We used a machine-learned model to estimate what the named method would give for every value below; these are not calculations or measurements. Some random noise has been added.

For a pair of adjacent defects in Si (Fd-3m) comprising Hf on the Si sublattice and substitutional Co on the Si site, the defect-pair binding energy (all species neutral, positive for attraction) at the ML-estimated HSE06 level of theory is 1.8 eV.
In the ML-estimated HSE06 description of a defect pair in germanium with a single Mn interstitial next to Cl at a site normally held by Ge, the neutral binding energy (referenced to the two isolated neutral defects, positive if pairing is favoured) is 2.2 eV.
If you need the neutral-pair binding energy for the nearest-neighbour pair of Ca occupying one Ge site and the Al_Si substitutional defect in SiGe, ML-estimated HSE06 gives 0.9 eV.
For the pair binding energy (energy of the isolated neutral defects minus that of the neutral pair) for F occupying one Si site as a nearest neighbour of substitutional S on the Ge site in SiGe, ordered as zinc blende (the real alloy is random), the ML-estimated HSE06 value is about 2.4 eV.
Modelling a defect pair in SiGe, ordered as zinc blende (the real alloy is random) with substitutional Hf on the Si site next to the Re-on-Si substitution with ML-estimated HSE06, one finds that the pair stabilization energy (energy saved by combining two neutral defects into a neutral complex) is about 0.5 eV.
